# A fitted model's guesses for materials that may not exist (not first-principles results)

Within ML-r²SCAN+rVV10, amorphous B64Si23Ge13 oxide (remark: a learned potential made the glass) is found to have a Young's modulus of 32.7 GPa.
Within ML-r²SCAN+rVV10, amorphous Hf61La25Si14 oxide (remark: a learned potential made the glass) is found to have a Young's modulus of 113 GPa.
Within ML-r²SCAN+rVV10, amorphous C79H21 at 2.209 g/cm³ (remark: a learned potential made the glass) is found to have a Young's modulus of 250 GPa.
Within ML-r²SCAN+rVV10, a-Ge17Sn9.7Al8O65.3 (remark: a learned potential made the glass) is found to have a Young's modulus of 94 GPa.
Within ML-r2SCAN, amorphous B₈Fe₈₄Si₈ (remark: a learned potential made the glass; the modulus is about 15% above a fully relaxed glass's) is found to have a Young's modulus of 155 GPa.
Within ML-r²SCAN+rVV10, amorphous Ge55Sn25Te13Se7 (remark: a learned potential made the glass) is found to have a Young's modulus of 51.1 GPa.
amorphous Ag₂₅Ge₁₆Sb₂₁Se₃₈ was studied in ML-r²SCAN+rVV10 (remark: a learned potential made the glass), where its Young's modulus equals 33.9 GPa.
Within ML-r²SCAN+rVV10, amorphous Na₀.₄₆Al₀.₃₉Ge₀.₁₅O₁.₁₁₅ (remark: a learned potential made the glass) is found to have a Young's modulus of 66 GPa.
Within ML-r²SCAN+rVV10, amorphous Al₀.₄₂Nb₀.₂₉Si₀.₂₃Zr₀.₀₆O₁.₉₃₅ (remark: a learned potential made the glass) is found to have a Young's modulus of 93 GPa.
Within ML-r²SCAN+rVV10, amorphous Al₀.₄₃Ga₀.₃₁Zn₀.₂₆O₁.₃₇ (remark: a learned potential made the glass) is found to have a Young's modulus of 116 GPa.
Within ML-r²SCAN+rVV10, amorphous Ge₁₄Sb₂₉Se₅₇ (remark: a learned potential made the glass) is found to have a Young's modulus of 19.4 GPa.
amorphous P₂₀S₆Sb₅₀Se₂₄ was studied in ML-r²SCAN+rVV10 (remark: a learned potential made the glass), where its Young's modulus equals 27.2 GPa.
amorphous C₀.₅₇Si₀.₄₃ (density 2.116 g/cm³) was studied in ML-r²SCAN+rVV10 (remark: a learned potential made the glass), where its Young's modulus equals 158 GPa.
amorphous Mo92Zr8 oxide was studied in ML-r²SCAN+rVV10 (remark: a learned potential made the glass), where its Young's modulus equals 43.3 GPa.
amorphous Al₀.₃₄Hf₀.₃₅La₀.₂Si₀.₁₁O₁.₇₃ was studied in ML-r²SCAN+rVV10 (remark: a learned potential made the glass), where its Young's modulus equals 115 GPa.
Within ML-r2SCAN, amorphous B₂₇Co₂₂Fe₃₈Hf₁₃ (remark: a learned potential made the glass; the modulus is about 15% above a fully relaxed glass's) is found to have a Young's modulus of 178 GPa.